Surrogate-model predictions

[surrogate r2SCAN+rVV10] Fm-3m LaH2(110) on P63/mmc TaS2(0001): W_sep = 1.9 J/m^2